Estimates from a network trained on simulations (not simulated directly):

ML-r2SCAN meta-GGA predicts that triclinic Sc₄Ti₄InIr₂ in P1 has a predicted band gap of 0.00 eV.

ML-r2SCAN+U and HSE06 predicts that triclinic CuCo₂(AsO₄)₂ in P1̄ has a static dielectric constant of 7.3.

ML-r2SCAN meta-GGA gives tetragonal MgFe₄Co₆Sn in P4/nmm a shear modulus of 91 GPa.

ML-r2SCAN+rVV10 gives the monoclinic Ga₂BAsF₁₂ (010) surface in Cc an ionization energy of 9.36 eV.

ML-r2SCAN+rVV10 predicts that tetragonal Hg₂CdBeS₄ in I4̄2m (temperature: 300) has a mean lattice thermal conductivity with one isotope of each element at 300 K by the Boltzmann equation in r2SCAN of 1.04 W/(m K).

ML-r2SCAN+rVV10 gives non-crystalline 65.8TiO₂·14.1Bi₂O₃·10.7Ta₂O₅·9.4Al₂O₃ (remark: a learned potential made the glass) a Young's modulus of 98 GPa.

ML-r2SCAN+rVV10 gives H26AuC26N4O10 in C2/m a mean electron effective mass of 10.3 m_e.

ML-r2SCAN meta-GGA gives Pt2Si on BAs(110) an interface energy of 1.30 J/m².